Estimates, from a fitted model

# ML-estimated static relative permittivity; ML-estimated bandgap [electron volts]; ML-estimated volume per atom [Å³]; ML-estimated energy of formation [eV/atom]; ML-estimated thermal conductivity [W/(cm K)]
PbTi$_{2}$BaO$_{6}$ = 330 3.37 12.72 -3.0 0.023
PbSn0.47Ti0.53O3 = 791 3.23 13.10 -2.1 0.024
EuCrS3 = 17 0.93 18.99 -1.5 0.020
GdY$_{0.95}$Eu$_{0.05}$O$_{3}$ = 19 5.47 14.67 -3.9 0.029
SrCCl5 = 6.1 5.24 25.3 -1.5 0.009
BaSiSnO5 = 11 4.64 14.03 -2.8 0.027
Si$_{2}$S$_{2}$O = 6.2 3.79 21.6 -1.3 0.058
Pr$_{2}$Rb$_{9}$Cl$_{15}$ = 6.3 6.49 35.2 -2.4 0.0068